Surrogate-model predictions

Crystal & System & Functional & Remark & Result \\
\hline
ferroelectric orthorhombic HfO$_{2}$ & Li interstitial paired with an Al-for-Hf substitution & ML-HSE06 hybrid DFT & shallow levels aren't counted & (0/+) charge transition level below the CBM 5.42 eV \\
4H-SiC & Sb-for-C substitution paired with a Mg-for-Si substitution & surrogate HSE06 hybrid DFT & - & binding energy (Mg$_\text{Si}$ (q = -1) + Sb$_\text{C}$ (q = +1) -> (Mg$_\text{Si}$–Sb$_\text{C}$) (q = 0), positive means attraction) 1.66 eV \\
alpha-Al$_{2}$O$_{3}$ & Ge-for-Al substitution paired with a Ba-for-Al substitution & ML-predicted HSE06 hybrid DFT & shallow levels aren't counted & (2−/0) charge transition level below the CBM 2.08 eV \\